Learned estimates of DFT results (not first-principles results)

ML-r²SCAN+rVV10 with HSE06 band edges predicts that a monoclinic HfTe3(001)/rhombohedral BaSiF6(11-20) Schottky contact (remark: this method failed a lab check) has an electron barrier of 4.79 eV. ML-r²SCAN+rVV10 with HSE06 band edges gives a tetragonal Sn(100)/tetragonal SrAu2O4(100) Schottky contact (remark: this method failed a lab check) an electron barrier of 1.01 eV.